Calculated results with some random noise added

Calculations on interstitial Ru in the +2 charge state in Al2O3 (space group R-3c) (corundum) with approximate r2SCAN (remark: At the highest saddle the closed shell isn't the lowest electronic state) yield a migration barrier (along [0 0 1]) of 4.45 eV.